Estimated by a model fitted to DFT

When trigonal SrMg2As2(0001) with an orthorhombic perovskite BaTiO3(010) overlayer is calculated with surrogate r2SCAN+rVV10, the work of separation W_sep is 1 J/m2.
When tetragonal Pt2Si(100) with a cubic YMg(110) overlayer is calculated with surrogate r2SCAN+rVV10, the work of separation W_sep is 3.27 J/m2.